crystal & method & remark & Schottky barrier Φ_n [eV] \\
\hline
MoP on ZnO(0001) & ML-r2SCAN with HSE06 band edges & this method failed a lab check & -0.1 \\
interface between Lu₃Si₅ and O-terminated diamond(111) & ML-r2SCAN with HSE06 band edges & this method failed a lab check & 3.4 \\
Pd3P on InGaP2(001) & ML-r2SCAN with HSE06 band edges & this method failed a lab check & 0.9 \\
interface between LaB₆ and ZnSe(001) & ML-r2SCAN with HSE06 band edges & this method failed a lab check & 0.7 \\
interface between ScIr and InP(100) & ML-r2SCAN with HSE06 band edges & this method failed a lab check & 0.2 \\
interface between Sr₅Si₃ and AlGaN₂(0001) & ML-r2SCAN with HSE06 band edges & this method failed a lab check & 0.8 \\
interface between CaAl₂ and AlN(0001) & ML-r2SCAN with HSE06 band edges & this method failed a lab check & 2.5 \\
TaPd3 on Si(001) & ML-r2SCAN with HSE06 band edges & this method failed a lab check & 0.6 \\
interface between SrVO₃ and 4H-SiC(0001) & ML-r2SCAN with HSE06 band edges & this method failed a lab check & 1.3 \\
interface between Zr₂Pd and Si(100), with B segregation & ML-r2SCAN with HSE06 band edges & this method failed a lab check & 0.3 \\
interface between YAg and AlGaSb₂(001) & ML-r2SCAN with HSE06 band edges & this method failed a lab check & 0.2 \\
ScRu on diamond(110) & ML-r2SCAN with HSE06 band edges & this method failed a lab check & 4.3 \\
interface between Ag₃Sn and SiGe(100) & ML-r2SCAN with HSE06 band edges & this method failed a lab check & 0.8 \\
interface between ZrPd₃ and 6H-SiC(0001) & ML-r2SCAN with HSE06 band edges & this method failed a lab check & 1.3 \\
interface between Ni₂Ga₃ and Si(110), with Y segregation & ML-r2SCAN with HSE06 band edges & this method failed a lab check & 0.4 \\
interface between ScPt and CdTe(001) & ML-r2SCAN with HSE06 band edges & this method failed a lab check & 0.3 \\
interface between NbIr₃ and InAlP₂(001) & ML-r2SCAN with HSE06 band edges & this method failed a lab check & 1.0 \\
interface between MgIr₂ and SiGe(100) & ML-r2SCAN with HSE06 band edges & this method failed a lab check & 0.7 \\
interface between LaRh₂ and β-Ga₂O₃(001) & ML-r2SCAN with HSE06 band edges & this method failed a lab check & 0.1 \\
interface between TiFe and c-BN(001) & ML-r2SCAN with HSE06 band edges & this method failed a lab check & 3.2 \\
interface between CrSi and Si(110), with Se segregation & ML-r2SCAN with HSE06 band edges & this method failed a lab check & 0.3 \\
interface between TaGe₂ and AlN(0001) & ML-r2SCAN with HSE06 band edges & this method failed a lab check & 2.7 \\
interface between TiRh₃ and β-Ga₂O₃(100) & ML-r2SCAN with HSE06 band edges & this method failed a lab check & 0.4 \\
EuSi2 on AlGaN2(0001) & ML-r2SCAN with HSE06 band edges & this method failed a lab check & 0.9 \\